Machine-learning estimates, not calculations

- Ti₃InN(100) on Nb₅Te₄(110): ML-estimated r²SCAN+rVV10 interface separation energy 1.6 J m⁻²
- Cd(0001) coating on Sr-terminated SrHfO₃(010): ML-estimated r²SCAN+rVV10 (remark: this method failed a lab check: a work of adhesion's change between two substrates) work of interfacial separation per unit area 0.7 J m⁻²
- Ba₃SnO(100) on Gd₃GaO₆(110): ML-estimated r²SCAN+rVV10 (remark: this method failed a lab check: work of separation) interface separation energy 1.28 J m⁻²
- F-43m AlP(110) on Fd-3m Co3O4(110): ML-estimated r²SCAN+rVV10 interface separation energy 2.72 J m⁻²